Values estimated by a neural network for real and hypothetical materials

At the ML-r²SCAN level, cubic ScRuRhSi in F-43m, #216 shows a plasma frequency of 1.42 eV.
According to ML-PBEsol, GeBaPt3NiHg2In2 in Pm has a shear modulus of 24.1 GPa.
At the ML-r2SCAN with HSE06 band edges level, Ti3Ga in contact with diamond(110) (remark: this method failed a lab check) shows an electron barrier of 4.29 eV.
According to ML-r²SCAN, a (10-11)-oriented surface of hexagonal ScTa4S8 in P6_3/mmc, #194 has a surface energy of 1.10 J/m2.
At the ML-r²SCAN level, LaRh3 in R-3m shows a plasma frequency of 3.27 eV.
According to ML-r2SCAN with HSE06 band edges, ZrNi2Ga in contact with diamond(001) (remark: this method failed a lab check) has an electron barrier of 4.15 eV.
At the ML-r2SCAN with HSE06's shift level, a-Ge19Si4P6Se71 (at.%) (remark: a learned potential made the glass; this method failed a lab check) shows an estimated Tauc gap of 1.72 eV.
According to ML-HSE06, Ca2YPaN4 in P2/m has an estimated band gap of 2.05 eV.